Learned estimates of DFT results for known or invented materials (not calculations):

Calculations on Sc5GaTeO12 (C2) (temperature: 300) with ML-r²SCAN yield a lattice contribution to the thermal conductivity at 300 K (directional average, single isotope per element, r2SCAN + BTE) of 8.8 W/(m·K).

Calculations on MgNd2GeO6 (P2_1/c) with ML-r²SCAN yield a lattice contribution to the thermal conductivity at 300 K (directional average, single isotope per element, r2SCAN + BTE) of 6.2 W/(m·K).